{"formula": "Pnnm FeSe₂ (010)/Pm3̄m BaSnO₃ (110) heterostructure, fit 3", "xc": "ML-r²SCAN+rVV10 with HSE06 band edges", "valence band offset of FeSe₂ with respect to BaSnO₃ [eV]": 2.43}
{"formula": "P2₁2₁2₁ ZnO₂H₂ (101)/P6₃mc GaN (101̄0) heterostructure", "xc": "ML-r²SCAN+rVV10 with HSE06 band edges", "valence band offset of ZnO₂H₂ with respect to GaN [eV]": -1.77}
{"formula": "Fm3̄m LiF (100)/P4₂/nmc ZrO₂ (001) heterostructure", "xc": "ML-r²SCAN+rVV10 with HSE06 band edges", "valence band offset of LiF with respect to ZrO₂ [eV]": -1.71}
{"formula": "Fm3̄m K₂Pt (111)/Pnma GdGaO₃ (001) heterostructure", "xc": "ML-r²SCAN+rVV10 with HSE06 band edges", "remark": "4f levels left out", "valence band offset of K₂Pt with respect to GdGaO₃ [eV]": 2.37}
{"formula": "P2/c Lu₂WO₆ (001)/P2₁/m HfSe₃ (001) heterostructure", "xc": "ML-r²SCAN+rVV10 with HSE06 band edges", "valence band offset of Lu₂WO₆ with respect to HfSe₃ [eV]": -1.63}
{"formula": "P3̄m1 Er₂O₂Se (011̄1)/4H SiC (101̄0) heterostructure, fit 3", "xc": "ML-r²SCAN+rVV10 with HSE06 band edges", "remark": "4f levels left out", "valence band offset of Er₂O₂Se with respect to SiC [eV]": -0.03}
{"formula": "R3̄m Bi₂Te₂S (0001)/I4̄2d CuGaS₂ (110) heterostructure", "xc": "ML-r²SCAN+rVV10 with HSE06 band edges", "valence band offset of Bi₂Te₂S with respect to CuGaS₂ [eV]": 0.15}
{"formula": "F4̄3m BeS (110)/P6₃mc ZnS (101̄0) heterostructure, fit 3", "xc": "ML-r²SCAN+rVV10 with HSE06 band edges", "valence band offset of BeS with respect to ZnS [eV]": -0.42}
{"formula": "P4̄m2 Ga₂AsP (100) [zincblende (110)]/R3̄ CaSnO₃ (011̄2) heterostructure, fit 4", "xc": "ML-r²SCAN+rVV10 with HSE06 band edges", "valence band offset of Ga₂AsP with respect to CaSnO₃ [eV]": 3.20}
{"formula": "Pm3̄m Zn₃PN (110)/F4̄3m ZnSe (110) heterostructure", "xc": "ML-r²SCAN+rVV10 with HSE06 band edges", "valence band offset of Zn₃PN with respect to ZnSe [eV]": 0.92}
{"formula": "P4₁2₁2 TeO₂ (110)/P4₃2₁2 ZnP₂ (001) heterostructure", "xc": "ML-r²SCAN+rVV10 with HSE06 band edges", "valence band offset of TeO₂ with respect to ZnP₂ [eV]": -1.44}
{"formula": "Pnnm FeAs₂ (010)/Pm3̄m CsCl (110) heterostructure", "xc": "ML-r²SCAN+rVV10 with HSE06 band edges", "valence band offset of FeAs₂ with respect to CsCl [eV]": 1.44}
{"formula": "P4̄m2 AlInAs₂ (001) [zincblende (100)]/P4/nmm PbClF (001) heterostructure, fit 2", "xc": "ML-r²SCAN+rVV10 with HSE06 band edges", "valence band offset of AlInAs₂ with respect to PbClF [eV]": 3.20}
{"formula": "Fm3̄m CaS (100)/R3̄c TeO₃ (011̄2) heterostructure", "xc": "ML-r²SCAN+rVV10 with HSE06 band edges", "valence band offset of CaS with respect to TeO₃ [eV]": 2.32}
{"formula": "P4/nbm BaAl₂Te₄ (100)/Fd3̄m Si (110) heterostructure, fit 2", "xc": "ML-r²SCAN+rVV10 with HSE06 band edges", "valence band offset of BaAl₂Te₄ with respect to Si [eV]": -1.09}
{"formula": "P4₂/mnm RuIn₃ (101)/I4̄2m Cu₂HgSiTe₄ (001) heterostructure", "xc": "ML-r²SCAN+rVV10 with HSE06 band edges", "valence band offset of RuIn₃ with respect to Cu₂HgSiTe₄ [eV]": 0.31}
{"formula": "Fm3̄m MgO (100)/Pmn2₁ Ag₃PSe₄ (100) heterostructure", "xc": "ML-r²SCAN+rVV10 with HSE06 band edges", "valence band offset of MgO with respect to Ag₃PSe₄ [eV]": -0.91}
{"formula": "F4̄3m ZrCoBi (100)/I4̄2d CdSnP₂ (110) heterostructure", "xc": "ML-r²SCAN+rVV10 with HSE06 band edges", "valence band offset of ZrCoBi with respect to CdSnP₂ [eV]": 0.16}
{"formula": "Cmc2₁ Mg₂PN₃ (100)/F4̄3m AlSb (111)B heterostructure", "xc": "ML-r²SCAN+rVV10 with HSE06 band edges", "valence band offset of Mg₂PN₃ with respect to AlSb [eV]": -1.47}
{"formula": "I4₁/amd TiO₂ (101)/C2/c LiTa₃O₈ (110) heterostructure", "xc": "ML-r²SCAN+rVV10 with HSE06 band edges", "valence band offset of TiO₂ with respect to LiTa₃O₈ [eV]": 0.44}
{"formula": "Fd-3m Ge(100) on P212121 As2O5(100)", "xc": "ML-r²SCAN+rVV10 with HSE06 band edges", "valence band offset of Ge with respect to As₂O₅ [eV]": 3.54}
{"formula": "Pnma CaTiO3(100) on R-3m Ba2PCl(0001)", "xc": "ML-r²SCAN+rVV10 with HSE06 band edges", "valence band offset of CaTiO₃ with respect to Ba₂PCl [eV]": -3.37}
{"formula": "Pmc21 AlInN2(100) [wurtzite (11-20)] on Fd-3m Ge(110)", "xc": "ML-r²SCAN+rVV10 with HSE06 band edges", "valence band offset of AlInN₂ with respect to Ge [eV]": -1.90}
{"formula": "R3̄m Sb₂Te₃ (0001)/Fm3̄m NdN (100) heterostructure", "xc": "ML-r²SCAN+rVV10 with HSE06 band edges", "remark": "4f levels left out", "valence band offset of Sb₂Te₃ with respect to NdN [eV]": -0.09}